Compound & Functional & Result \\
\hline
Si(110)/BeSe(110) stack & ML-r2SCAN+rVV10 with HSE06 band edges & valence band offset (Si relative to BeSe) 1.37 eV \\
R-3m CdCN2(11-20) on P-4m2 InGaSb2(100) [zincblende (110)] & ML-r2SCAN+rVV10 with HSE06 band edges & valence band offset (CdCN$_{2}$ relative to InGaSb$_{2}$) -1.59 eV \\